Wherever a method is named below, the value is a machine-learned estimate of what it would give, not a calculation or measurement. Some random noise has been added.

We report the surrogate HSE06 pair dissociation energy (energy needed to split the neutral pair into isolated neutral defects) for Cr at an interstitial site and substitutional Pt on neighbouring sites in Ge as about 1.95 eV.
Modelling Mo-ended Mo2B(001) (CuAl2 structure) covered first with 5.4 atoms of Si per square nanometre and then with Y(0001) (remark: this method has passed no lab check, and failed one on pairs that react) with surrogate r2SCAN+rVV10, one finds that the relaxed work of separation (cost per unit area of detaching the film, with the impurity on the more favourable face) is 3.37 J/m².
This section concerns the first-neighbour pair formed by an interstitial N atom and one Zn atom in an interstitial position in Si3N4 (P63/m), whose pair binding strength (energy by which the neutral pair lies below its separate neutral constituents) in surrogate HSE06 is 4.50 eV.
For Si (Fd-3m) with Cr at an interstitial site sitting right next to substitutional Sc, we find the surrogate HSE06 pair binding strength (energy by which the neutral pair lies below its separate neutral constituents) to be about 2.63 eV.
Q: What is the surrogate HSE06 pairwise binding energy for the Au-on-Si substitution directly beside Mn on the Ge sublattice in SiGe, ordered as zinc blende (the real alloy is random) (remark: all defects neutral)? A: 0.9 eV.
Checked the surrogate r2SCAN relaxed adhesion energy (work per area to split the interface, minimized over which surface keeps the impurity) for Nb(110) in contact with LiYF4(101) (scheelite structure) across an interface containing 4.4e14 Al atoms per square centimetre (remark: not checked against measurements) and got about 0.40 J/m2.
Within the surrogate HSE06 approximation, the pair binding strength (energy by which the neutral pair lies below its separate neutral constituents) for an extra Fe atom between lattice sites and Au on a host lattice site in adjacent positions in the germanium lattice takes the value 0.9 eV.
In the surrogate r2SCAN+rVV10 description of a film of CuAu(101) on WO3(001) (monoclinic tungsten trioxide structure) with C impurities at 4.6e14 cm⁻² at the interface (remark: this method failed a lab check: a work of adhesion's change between two substrates), the relaxed work of separation is 0.2 J/m2.
For the neutral binding energy (referenced to the two isolated neutral defects, positive if pairing is favoured) for the Cd_Ge substitutional defect directly beside interstitial S in germanium, the surrogate HSE06 value is about 0.9 eV.
According to surrogate r2SCAN+rVV10, the relaxed separation work for CuAu(101) on Zr-ended ZrB2(0001) (aluminium diboride structure) with 7.7 atoms/nm² of S where the two meet (remark: this method has passed no lab check, and failed one on pairs that react) equals 0.9 J/m².
For the dopant segregation energy (positive if the dopant prefers the semiconductor interior to every interface site) for a single Li interstitial at the TiAl3/Si(111) interface (remark: an idealized interface), the surrogate r2SCAN value is about -1.2 eV.
For reference, the surrogate HSE06 binding energy (energy released when two neutral defects form a neutral pair) for Ge (Fd-3m) with one Hf atom in an interstitial position sitting right next to one Al atom in an interstitial position is 1.3 eV.
Note that the surrogate r2SCAN+rVV10 work of separation (relaxed separated slabs minus the joined interface, per unit area, with the impurity on its preferred side) for the Zr(0001)/TiSi(110) (FeB structure) stack with C at an areal density of 8.1 nm^-2 between the layers (remark: this method has passed no lab check, and failed one on pairs that react) is 2.6 J/m2.
For Co substituting for Ge adjacent to an extra vanadium atom between lattice sites in SiGe (F-43m), the surrogate HSE06 pairing energy (isolated neutral defects minus neutral pair, positive if bound) is 1.9 eV.
The surrogate HSE06 value of the defect-pair binding energy (all species neutral, positive for attraction) for a defect pair in wurtzite AlN with one Fe atom in an interstitial position next to Nb at an interstitial site is about 1.57 eV.
